# Machine-learning estimates for known or invented materials

[ML-r2SCAN meta-GGA] O7 Sr1 Ti3 (P21/m): average linear thermal expansivity at T = 300 K = 7.8 ×10⁻⁶ K⁻¹